# Predictions of a model fitted to DFT for real and hypothetical materials (not calculations)

Q: What does ML-r²SCAN with hybrid band edges give for amorphous Al0.6La0.4O1.5 on ML WS2 (remark: a learned potential made the glass; this method failed a lab check)?
A: The electron barrier is 2.9 eV.

Q: What does ML-r²SCAN with hybrid band edges give for amorphous Si0.9Ti0.1O1.71N0.19 on monolayer WS2 (remark: a learned potential made the glass; this method failed a lab check)?
A: The electron barrier is 1.7 eV.